Estimated by a model fitted to DFT

- Pm-3n Mo3Ga(111) on P-3m1 Ge2As2Te5(0001): surrogate r2SCAN+rVV10 (remark: this method failed a lab check: work of separation) work of separation 2.86 J m-2
- film of P-3m1 Ta2C(0001) on Pa-3 PdSb2(111): surrogate r2SCAN+rVV10 work of separation 3.32 J m-2
- film of Pa-3 RuS2(100) on Fddd RuGa2(001): surrogate r2SCAN+rVV10 work of separation 1.91 J m-2
- film of R-3m Ca2AsI(0001) on P6_3/mmc Al5C3N(0001): surrogate r2SCAN+rVV10 work of separation 0.22 J m-2
- Im-3m Fe(100) on I41/amd Mo2N(100): surrogate r2SCAN+rVV10 work of separation 3.84 J m-2
- film of P6_3/mmc Os(10-10) on R-3m NaScO2(0001): surrogate r2SCAN+rVV10 (remark: this method failed a lab check: work of separation) work of separation 0.78 J m-2
- film of R-3m Sb2Te3(0001) on F-43m BAs(111)B: surrogate r2SCAN+rVV10 work of separation 0.32 J m-2
- Im-3m W(100) on Fm-3m LiBr(100): surrogate r2SCAN+rVV10 (remark: this method failed a lab check: work of separation) work of separation 0.58 J m-2